{"compound": "LaAgOS", "space_group": "#2", "method": "ML-r2SCAN meta-GGA", "mean linear CTE at 300 K [10⁻⁶/K]": 14}
{"compound": "a-GeSiTeSe (atomic ratio Ge:Si:Te:Se = 7:13:14:66)", "method": "ML-r²SCAN+rVV10", "remark": "a learned potential made the glass", "E [GPa]": 13}
{"compound": "GaSb/Al₀.₁₂₅In₀.₈₇₅As heterojunction, coherently strained to (001)-oriented In₀.₅Al₀.₅As", "method": "ML-HSE06 + spin-orbit coupling", "remark": "this method failed a lab check", "valence band discontinuity ΔEv (positive if higher in GaSb) [eV]": 0.8}
{"compound": "Ca₃ScHfTaO₉", "space_group": "#14", "method": "ML-r2SCAN meta-GGA", "predicted band-gap energy [eV]": 4.4}
{"compound": "ZnLu₂Te₄", "space_group": "#4", "system": "interstitial zinc diffusion, ion charge: 2, path: the easiest", "method": "ML-HSE06 on a learned potential's paths", "barrier height for migration [eV]": 0.8}
{"compound": "K₁₇La₂ZnFe₅O₂₀", "space_group": "#12", "method": "ML-r²SCAN+U", "ΔEf [eV per atom]": -1.9}
{"compound": "NaCaBSe₃", "space_group": "#62", "method": "ML-HSEsol", "remark": "without LO-TO splitting", "highest phonon wavenumber at q = 0 (without LO–TO splitting) [1/cm]": 757}
{"compound": "MnSe₃(1 0 -1) slab", "space_group": "#11", "method": "ML-optB86b-vdW", "surface energy per unit area [J/m²]": 0.2}